Na4Co3Ni3Te2O16 in Cm, no. 8 was studied in ML-DFT-r2SCAN, where its predicted band gap equals 0.26 eV.

Within ML-DFT-r2SCAN, a neutral Ga monovacancy (V_Ga) in SrGa2Si2 in P-3m1, no. 164 (gallium-rich environment) is found to have a formation energy of 1.49 eV.